Machine-learning estimates, not calculations

estimated r2SCAN+rVV10 gives the CsCl-type NdCd(110)/cubic ZnSe(110) interface (remark: this method failed a lab check: work of separation) a work of separation W_sep of 1.66 J/m².

estimated r2SCAN+rVV10 gives the α-W(110)/anti-ThCr2Si2-type La2BiO2(103) interface a work of separation W_sep of 1.95 J/m².

estimated r2SCAN+rVV10 predicts that the cubic Lu2Ti2O7(110)/cubic PbTiO3(110) interface has a work of separation W_sep of 1.24 J/m².

estimated r2SCAN+rVV10 gives the cubic CdTe(100)/cubic InSb(100) interface a work of separation W_sep of 0.75 J/m².